Estimated by a model fitted to DFT

Compound; Functional; Remark; W_sep [J/m2]
P63/mmc Zr(10-11) on Cmcm BaPd(010); ML-predicted r2SCAN+rVV10; -; 1.82
Rb2Te(110) [Fm-3m]/LiRhO2(10-14) [R-3m]; ML-predicted r2SCAN+rVV10; -; 0.71
P-6m2 WN(0001) on Pm-3m TlBr(100); ML-predicted r2SCAN+rVV10; this method failed a lab check: work of separation; 0.79
Fm-3m NdSb(100) on I-42m V3S(110); ML-predicted r2SCAN+rVV10; -; 1.81
Pnma SrNbO3(100) on R-3c LaCuO3(10-14); ML-predicted r2SCAN+rVV10; -; 5.91
PdCu3(100) [Pm-3m]/Th(110) [Fm-3m]; ML-predicted r2SCAN+rVV10; -; 3.23
ZrRh3(100) [Pm-3m]/SrPd2(100) [Fd-3m]; ML-predicted r2SCAN+rVV10; -; 3.24
ThTe(100) [Pm-3m]/CaCN2(01-12) [R-3m]; ML-predicted r2SCAN+rVV10; this method failed a lab check: work of separation; 0.93
TiAl3(101) [I4/mmm]/SrMg(110) [Pm-3m]; ML-predicted r2SCAN+rVV10; -; 1.93
HfH2(101) [I4/mmm]/BP(110) [F-43m]; ML-predicted r2SCAN+rVV10; this method failed a lab check: work of separation; 2.23
SrNbO3(010) [Pnma]/NaCl(110) [Fm-3m]; ML-predicted r2SCAN+rVV10; this method failed a lab check: work of separation; 0.81
Sr3P4(110) [Fdd2]/Sr2In2O5(100) [Ima2]; ML-predicted r2SCAN+rVV10; -; 2.56
Ti3AlC(100) [Pm-3m]/Nb3Au(100) [Pm-3n]; ML-predicted r2SCAN+rVV10; -; 3.85
I4/mmm Ba2SnO4(001) on P-3m1 SrMg2Bi2(0001); ML-predicted r2SCAN+rVV10; -; 1.05
ScRh3(111) [Pm-3m]/YB2(11-20) [P6/mmm]; ML-predicted r2SCAN+rVV10; -; 3.65
YGa2(10-11) [P6/mmm]/LaSe(100) [Fm-3m]; ML-predicted r2SCAN+rVV10; -; 1.22
YPd3(111) [Pm-3m]/TiSi2(010) [Fddd]; ML-predicted r2SCAN+rVV10; -; 3.09
CuBSe2(101) [I-42d]/ZrO2(210) [Pca2_1]; ML-predicted r2SCAN+rVV10; -; 1.08
Ti6O(0001) [P-31c]/Rh2P(111) [Fm-3m]; ML-predicted r2SCAN+rVV10; -; 4.44
Fddd TiGe2(001) on P213 CoSi(110); ML-predicted r2SCAN+rVV10; -; 2.53
Cr2O3(0001) [R-3c]/SiO2(101) [P4_12_12]; ML-predicted r2SCAN+rVV10; -; 2.44
Rh(100) [Fm-3m]/ThP(100) [Fm-3m]; ML-predicted r2SCAN+rVV10; -; 3.86
Ge(110) [Fd-3m]/SrZrO3(001) [Pnma]; ML-predicted r2SCAN+rVV10; -; 1.35
MoO2(101) [P4_2/mnm]/Ti6O(0001) [P-31c]; ML-predicted r2SCAN+rVV10; -; 5.15